Machine-learning estimates, not calculations

Crystal	Space group	System	Theory	Remark	Result
MgO	Fm-3m	(Zr_Mg + Ti_Mg) complex	surrogate DFT-HSE06	shallow levels aren't counted	(+1/0) charge transition level above the VBM 5.55 eV
monoclinic ZrO2	P21/c	Cd on Zr's site next to Cl on O's site	ML-predicted DFT-HSE06	shallow levels aren't counted	(+3/+1) charge transition level above the VBM 0.59 eV
HfZrO4	Pc	(Cu_Hf + C_Zr) complex, alloy in an ordered configuration	surrogate DFT-HSE06	-	Eb for neutral defects (positive if bound) 1.4 eV
zinc-blende GaAs	F-43m	La on Ga's site next to Mg on Ga's site	ML-DFT-HSE06	-	Eb for (La_Ga-Mg_Ga)′ formed from La_Ga^{×} + Mg_Ga′ (positive if bound) 0.02 eV